ML-r2SCAN+rVV10 gives Cu2CdGeTe4 (001)/bismuth orthosilicate (110) (remark: this method failed a lab check) a work of separation per unit area of 0.4 J/m².
ML-r2SCAN+rVV10 gives LaRh (010)/cesium oxide (0001) (remark: this method failed a lab check) a work of separation per unit area of 0.3 J/m².
ML-r2SCAN+rVV10 gives GeAsSe (001)/calcium pyroniobate (110) (remark: this method failed a lab check) a work of separation per unit area of 0.3 J/m².
ML-r2SCAN+rVV10 gives P4mm PbTiO3(100) on Pm-3m KHgF3(100) (remark: this method failed a lab check) a work of separation per unit area of 1.7 J/m².